Output of a DFT surrogate for possibly hypothetical materials (not simulated directly):

ML-r²SCAN+rVV10 run on amorphous Hf54Zr34Ti8Zn4 oxide (remark: a learned potential made the glass) finished: average coordination number of the cations = 6.3
ML-DFT (r2SCAN) run on Tb2NiRhSb2 (R3m, No. 160) (remark: 4f moments left out) finished: volume dependence of the magnetic moment, ∂ln m/∂ln V = 3.5